Provenance: each value below was estimated by a machine-learned model emulating the named method, and none was calculated or measured. Some random noise has been added.

In ML-predicted r2SCAN+rVV10, the relaxed work of separation (impurity left on the energetically preferred surface) associated with Ag(111) deposited over F impurities at 1.4e15 cm⁻² on Al2O3(0001) (corundum structure) (remark: this method failed a lab check: a work of adhesion's change between two substrates) is 2.15 J/m2.
Applied to the interface between Ir(001) and NaF(001) (rock salt structure) containing 9.6 atoms/nm² of F (remark: not checked against measurements), ML-predicted r2SCAN gives the film-substrate work of separation (including relaxation, with the impurity remaining on the surface where it is more stable) as 0.3 J/m2.
Evaluating the relaxed separation work for an interface holding a sheet density of 4.3e14 S atoms per cm² between Au(001) and Ru-ended RuSi(111) (caesium chloride structure) (remark: not checked against measurements) with ML-predicted r2SCAN gives 0.9 J/m2.
At the ML-predicted r2SCAN level, the relaxed adhesion energy (work per area to split the interface, minimized over which surface keeps the impurity) for rutile-type SnO2(100) covered first with 14.0 atoms/nm² of Cl and then with Ni(111) (remark: not checked against measurements) is about 0.36 J/m².
Estimated relaxed film-substrate work of separation for Co2Si-type Ni2Si(101) coated with Cu3Au(111), with Mn at a coverage of 0.81 ML at the boundary (remark: this method has passed no lab check, and failed one on pairs that react) (ML-predicted r2SCAN+rVV10): 3.72 J/m2.
The ML-predicted r2SCAN data give the relaxed work of separation for the Ru(0001)/fluorite-type CaF2(111) boundary decorated with N at 0.77 monolayer coverage (remark: not checked against measurements) as 0.21 J/m².
Checked the ML-predicted r2SCAN relaxed interfacial work of separation for a film of Tl(0001) on TaSi2(10-11) (C40 structure) with 8.1 atoms of Cl per square nanometre at the interface (remark: not checked against measurements) and got 0.50 J/m².
Density functional theory with ML-predicted r2SCAN+rVV10 puts the work of separation for NbB(010) (CrB structure) coated with Al3Sc(111), with a sheet density of 1.3e15 C atoms per cm² at the boundary (remark: this method has passed no lab check, and failed one on pairs that react) at 3.27 J/m².
Our ML-predicted r2SCAN estimate of the work of separation (relaxed separated slabs minus the joined interface, per unit area, with the impurity on its preferred side) for Re(0001) in contact with Hf-ended SrHfO3(010) (orthorhombic perovskite structure) across an interface containing Mn at 12.0 atoms per nm² (remark: not checked against measurements) is about 2.4 J/m2.
The entry for the Sn(100)/ZnO(10-10) (wurtzite structure) boundary decorated with O at an areal density of 11.9 nm^-2 (remark: this method failed a lab check: a work of adhesion's change between two substrates) records the ML-predicted r2SCAN+rVV10 relaxed separation work (lower of the values for leaving the impurity on the film or on the substrate) as 0.5 J/m2.
Turning to the Sn(100)-on-tugarinovite-type MoO2(100) interface carrying an amount of N equivalent to 1 ML (remark: not checked against measurements), the ML-predicted r2SCAN relaxed work of separation (cost per unit area of detaching the film, with the impurity on the more favourable face) amounts to about 0.1 J/m².
Within the ML-predicted r2SCAN approximation, the film-substrate work of separation (including relaxation, with the impurity remaining on the surface where it is more stable) for Au(001) on FeB-type TiSi(110) with 10.8 atoms/nm² of S trapped beneath the film (remark: not checked against measurements) takes the value about 0.4 J/m².
Method: ML-predicted r2SCAN; property: relaxed separation work (lower of the values for leaving the impurity on the film or on the substrate); structure: an interface holding an amount of S equivalent to 0.57 ML between Ca(111) and Ti-ended Ti2AlC(0001) (211 MAX structure) (remark: not checked against measurements); value: about 1.92 J/m².
Going by ML-predicted r2SCAN+rVV10, the relaxed work of adhesion for the Ni(001)/Mg-ended KMgF3(001) (cubic perovskite structure) junction incorporating a sheet density of 8.9e14 F atoms per cm² (remark: this method failed a lab check: a work of adhesion's change between two substrates) should be 0.7 J/m2.
